Estimates for ideal, clean interfaces

- trigonal Co$_{2}$AlSi$_{2}$ (0001)/cubic YSe (100) stack: estimated r²SCAN+rVV10 interface separation energy 2.13 J/m²
- Cmcm ScSi(010) on I-42d MgSiAs2(110): estimated r²SCAN+rVV10 (remark: this method failed a lab check: work of separation) interface separation energy 1.52 J/m²
- orthorhombic CaNb$_{2}$O$_{6}$ (010)/monoclinic InTaO$_{4}$ (110) stack: estimated r²SCAN+rVV10 interface separation energy 1.19 J/m²
- orthorhombic MgTi$_{2}$O$_{5}$ (110)/orthorhombic GeAsSe (001) stack: estimated r²SCAN+rVV10 interface separation energy 0.35 J/m²